Estimated by a model fitted to DFT

Compound	Space group	System	Theory	Migration barrier [eV]
AlN	P63mc	Mn migration by the interstitial mechanism, wurtzite, charge +3	estimated HSE06	2.04
Si (silicon)	-	v_Si-mediated Zn_Si diffusion, 1- charge state	ML-predicted HSE06	1.49
bixbyite yttrium oxide	Ia3̄	v_Y-mediated Nb_Y diffusion, 1- charge state	surrogate r²SCAN	3.37
zircon-type hafnium silicate	I4₁/amd	migration of the N interstitial, 1- charge state	ML-predicted r²SCAN	1.23
ZnSe (zinc selenide)	-	v_Zn-mediated Cu_Zn diffusion, 3- charge state	surrogate r²SCAN	1.38
wurtzite beryllium oxide	P6₃mc	v_O-mediated F_O diffusion, 3+ charge state	ML-r²SCAN	2.03
3C-silicon carbide	F4̄3m	migration of the Fe interstitial, 3+ charge state	ML-predicted r²SCAN	3.05
C54 titanium disilicide	Fddd	v_Ti-mediated Sb_Ti diffusion	ML-predicted r²SCAN	4.04
La2O3	P-3m1	Co migration by the interstitial mechanism, hexagonal, charge -1	ML-estimated r²SCAN	0.84
θ-alumina	C2/m	migration of the Co interstitial, 3+ charge state	ML-predicted HSE06	1.3
ZnTe (zinc telluride)	-	migration of the Mg interstitial, 2+ charge state	estimated HSE06	0.85
rutile germanium dioxide	P4₂/mnm	migration of the C interstitial, neutral charge state	ML-predicted r²SCAN	1.79
GaP (gallium phosphide)	-	migration of the Ni interstitial, 1+ charge state	estimated r²SCAN	0.4
tetragonal zirconia	P4₂/nmc	v_Zr-mediated B_Zr diffusion, 5- charge state	ML-predicted r²SCAN	2.28
Ga2O3	C2/m	N migration by the interstitial mechanism, β-phase, charge +5	ML-predicted r²SCAN	1.56
garnet YAG	Ia3̄d	migration of the Hf interstitial, 2+ charge state	ML-estimated r²SCAN	1.21